Values estimated by a neural network for known or invented materials

ML-r2SCAN+rVV10 predicts that a-In₅Si₂₁Te₇₄ (remark: a learned potential made the glass) has a Young's modulus of elasticity of 17 GPa.
ML-PBE0 predicts that Ga₁₇Al₆WO₃₆ (P1) has an enthalpy of formation of -2.2 eV atom⁻¹.
ML-r2SCAN predicts that Ca₂AsH (Fd3̄m) has a static ε_r of 16.
ML-r2SCAN+U gives Ca₃Ti₅O₁₂ (C2/c) a B_0 of 135 GPa.
ML-r2SCAN with HSE06's shift gives a-(SiO₂)₀.₃₇(HfO₂)₀.₃₄(ZrO₂)₀.₂₉ (remark: a learned potential made the glass; this method failed a lab check) a predicted Tauc bandgap E_g of 5.6 eV.
ML-r2SCAN+rVV10 with HSE06 band edges predicts that the orthorhombic BaTiO₃(010)/Y₂MoO₆(010) heterointerface has a VBM of BaTiO₃ relative to Y₂MoO₆ of 0.0 eV.
ML-r2SCAN predicts that V₄MnCo₃ (I4/mcm) has a G of 87 GPa.
ML-r2SCAN gives a-HfSiO₄ with an AlMo metal gate (remark: a learned potential made the glass; this method failed a lab check) an effective work function (EWF) of 4.0 eV.
ML-r2SCAN+rVV10 with HSE06 band edges predicts that monolayer α-In₂Se₃ (tetrahedral In down) contacted by NiTe₂ (remark: this method failed a lab check) has a φ_Bn of 0.6 eV.
ML-r2SCAN+rVV10 predicts that a neutral dysprosium monovacancy in Dy₃Lu₂Te₇ (C2/m) (Dy-rich) has a formation energy of 2.0 eV.
ML-r2SCAN+rVV10 predicts that AlPTe (P-1) (at 300 K) has a phonon thermal conductivity of the isotopically pure crystal of 6 W/m·K.
ML-HSE06+SOC predicts that In0.3125Ga0.6875As/Al0.75Ga0.25As0.8125P0.1875 on GaAs(001) (remark: this method failed a lab check) has a VBM of In₀.₃₁₂₅Ga₀.₆₈₇₅As relative to Al₀.₇₅Ga₀.₂₅As₀.₈₁₂₅P₀.₁₈₇₅ of 0.6 eV.